Estimated by a model fitted to DFT

Formula  Symmetry  Case  Functional  Complex binding energy with E_F at the conduction band's bottom [eV]
alpha-quartz SiO2  P3221  complex of N at an O site and interstitial Cu  surrogate HSE06  -0.25